Machine-learning estimates, not calculations

monoclinic HfO2 (P21/c), first-neighbour pair formed by Ta on the Hf sublattice and Ag at a site normally held by Hf / estimated HSE06 / equilibrium binding energy at the conduction band's bottom: -0.28 eV
wurtzite ZnO (P63mc), Cu on Zn's site next to Te on O's site / ML-predicted HSE06 / binding energy of the pair in charge state 0: 0.57 eV
germanium, Co in place of one Ge atom next to an extra, interstitial O atom / ML-estimated HSE06 / binding energy of the complex formed via Co_Ge(-1) + O_i(0) → Co_Ge–O_i(-1): 0.38 eV
zinc-blende GaAs (F-43m), complex of As replacing a Ga atom and a vacancy on the Ga site / estimated HSE06 / binding energy (attraction positive) for As_Ga(+1) + v_Ga(-2) → As_Ga–v_Ga(-1): 1.47 eV